ML estimates for real and hypothetical materials (not calculations).

[ML-r²SCAN] Ho₄SeS₂ (space group R-3m, #166): formation energy per atom = -1.87 eV/atom